Task: estimate the ML-HSE06 hybrid DFT result for Ta on As's site in IrAs3 [Im-3] (remark: further charges may be stable).
Answer: Ec − ε(0/-) 0.44 eV

Task: estimate the ML-HSE06 hybrid DFT result for a Mn dopant on an Al site (Mn(Al)) in triclinic Ba3Al4O9 [P-1, No. 2] (remark: further charges may be stable).
Answer: Ec − ε(0/-) 2.14 eV

Task: estimate the ML-r2SCAN with HSE06 band edges result for an Ag dopant on a Sb site (Ag(Sb)) in orthorhombic SbO(AsO4) [P212121, No. 19] (remark: further charges may be stable).
Answer: Ec − ε(0/-) 2.17 eV

Q: What does ML-HSE06 hybrid DFT give for a Ni vacancy (V(Ni)) in monoclinic NiSiO3 [C2/c, No. 15] (remark: further charges may be stable)?
A: The Ec − ε(0/-) is 4.01 eV.

Q: What does ML-r2SCAN with HSE06 band edges give for a N dopant on a S site (N(S)) in rhombohedral CuGeAsS [R3m, No. 160] (remark: further charges may be stable)?
A: The Ec − ε(0/-) is 0.35 eV.

Q: What does ML-r2SCAN with HSE06 band edges give for a Ta vacancy (V(Ta)) in orthorhombic SrIn2Ta2S9 [Cmc21, No. 36] (remark: further charges may be stable)?
A: The Ec − ε(0/-) is 0.96 eV.

Task: estimate the ML-r2SCAN with HSE06 band edges result for Co on Nd's site in Ba3(NdO3)P [P63/mmc] (remark: further charges may be stable; 4f levels left out).
Answer: Ec − ε(0/-) 1.23 eV

Q: What does ML-r2SCAN with HSE06 band edges give for a N dopant on an O site (N(O)) in monoclinic BaZn2(AsO4)2 [P21/c, No. 14] (remark: further charges may be stable)?
A: The Ec − ε(0/-) is 2.34 eV.

Task: estimate the ML-r2SCAN with HSE06 band edges result for a C dopant on an O site (C(O)) in monoclinic SrSeO3 [P21/m, No. 11] (remark: further charges may be stable).
Answer: Ec − ε(0/-) 1.91 eV

Q: What does ML-r2SCAN+rVV10 with HSE06 band edges give for Rh on O's site in LiIr(SO4)2 [C2/m] (remark: further charges may be stable)?
A: The Ec − ε(0/-) is 1.74 eV.

Q: What does ML-r2SCAN+rVV10 with HSE06 band edges give for Al on Sn's site in CdSnP2 [I-42d] (remark: further charges may be stable)?
A: The Ec − ε(0/-) is 1.19 eV.

Task: estimate the ML-r2SCAN+rVV10 with HSE06 band edges result for a Li dopant on a Zn site (Li(Zn)) in cubic ordered ZnTe0.75Se0.25 [P-43m, No. 215] (remark: further charges may be stable).
Answer: Ec − ε(0/-) 2.04 eV